ML estimates for real and hypothetical materials (not first-principles results)

CuPd(110) on B-ended titanium diboride (0001) / ML-r2SCAN+rVV10 (remark: this method failed a lab check) / ideal work of separation: 4.20 J m-2